Machine-learning estimates for possibly hypothetical materials:

Q: What does ML-r2SCAN meta-GGA give for SnW<sub>7</sub>Ti<sub>2</sub> (space group P4/mmm, tetragonal)?
A: The P-wave velocity V<sub>P</sub> is 4.92 km/s.

Q: What does ML-r2SCAN meta-GGA give for Pt<sub>2</sub>RbS<sub>3</sub> (space group R-3m, rhombohedral)?
A: The F<sub>vib</sub> including zero-point energy at 100 K is 31.6 meV atom⁻¹.

Task: estimate the ML-r2SCAN+rVV10 result for MgI<sub>2</sub> (magnesium iodide) (space group P-3m1, trigonal) (at 300 kelvin).
Answer: heat-capacity-weighted mean anharmonic linewidth relative to frequency (%) 3.60

Task: estimate the ML-r2SCAN meta-GGA result for TaZnHf<sub>4</sub>C<sub>2</sub> (space group C2/m, monoclinic).
Answer: unscreened free-carrier plasma energy ħω_p 3.31 eV

Task: estimate the ML-r2SCAN meta-GGA result for B4Ca2Fe2O11 (space group Pmc21).
Answer: mass density 3.43 g/cm3

Task: estimate the ML-r2SCAN meta-GGA result for Au<sub>5</sub>MgBa<sub>12</sub> (space group Immm, orthorhombic).
Answer: interband imaginary permittivity ε″ at 5 eV 3.47

Q: What does ML-r2SCANh give for V<sub>3</sub>Ti<sub>5</sub>N<sub>2</sub>F<sub>20</sub> (space group C2/c, monoclinic)?
A: The energy gain of the FM state over the most stable alternative spin configuration is -8 meV per magnetic atom.

Q: What does ML-r2SCAN meta-GGA give for CoFeHf<sub>2</sub>Sb<sub>2</sub> (space group P-4m2, tetragonal)?
A: The product of resistivity and mean free path is 42.2 ×10⁻¹⁶ Ω m².